Machine-learning estimates, not calculations

formula, symmetry, case, theory, result
h-BN, P63/mmc, Mn at a site normally held by B with a single Se atom replacing N as its nearest neighbour, estimated HSE06, charge-neutral pair binding energy 3.93 eV
zinc-blende ZnTe, -, nearest-neighbour pair of the Cl-on-Te substitution and the Se_Te substitutional defect, ML-estimated HSE06, binding energy of the complex formed via Cl_Te(+1) + Se_Te(0) → Cl_Te–Se_Te(+1) 0.14 eV
m-ZrO2, -, B on Zr's site next to Ca on Zr's site, ML-estimated HSE06, energy released by the reaction B_Zr(0) + Ca_Zr(0) → B_Zr–Ca_Zr(0) 1.45 eV
wurtzite AlN, -, As substituting for N next to Fe substituting for Al, ML-estimated HSE06, neutral binding energy 0.54 eV
"crystalline InGaZnO4, with Ga and Zn ordered in rows", -, first-neighbour pair formed by one K atom in place of a host In atom and substitutional As on the Zn site, ML-HSE06, binding energy for all-neutral constituents 4.35 eV
alpha-Al2O3, R-3c, H interstitial beside substitutional Cu on the Al sublattice, ML-estimated HSE06, binding energy (positive if they attract) (between neutral defects) 5.77 eV
Si2N2O, Cmc21, C on O's site next to Ti on Si's site, estimated HSE06, equilibrium binding energy at mid-gap 0.14 eV
alpha-quartz SiO2, -, K interstitial adjacent to a single Li interstitial, ML-predicted HSE06, binding energy of the neutral pair 3.83 eV
CaF2, Fm-3m, vacancy on the F sublattice adjacent to W at a site normally held by Ca, ML-predicted HSE06, "complex binding energy, W_Ca(-1) + v_F(0) → W_Ca–v_F(-1) 1.47 eV"
polar orthorhombic HfO2, -, Sn at a site normally held by Hf and a vacancy left by a missing O atom side by side, estimated HSE06, binding energy (positive if they attract) (Sn_Hf(0) + v_O(0) → Sn_Hf–v_O(0)) 1.54 eV
CuAu-type InGaAs2, -, "Mn_In-Re_Ga pair, an ordered alloy", estimated HSE06, neutral-state association energy 0.72 eV
diamond cubic Si, Fd-3m, "extra, interstitial Na atom beside interstitial Cl", estimated HSE06, fixed-charge binding energy (q = +2) -0.06 eV
beta-Si3N4, -, Al_Si-C_i pair, surrogate HSE06, association energy for Al_Si(-1) + C_i(+2) → Al_Si–C_i(+1) 1.71 eV
4H-SiC, -, Ti at a site normally held by Si adjacent to the Ag_C substitutional defect, ML-HSE06, binding energy (positive if they attract) (between neutral defects) 1.14 eV
"hafnon, HfSiO4", -, B_Si substitution next to substitutional beryllium on the silicon sublattice, ML-HSE06, binding energy for all-neutral constituents 1.19 eV
diamond, -, extra Cu atom between lattice sites and the C_i defect on neighbouring sites, ML-estimated HSE06, binding energy (positive if they attract) (between neutral defects) 3.78 eV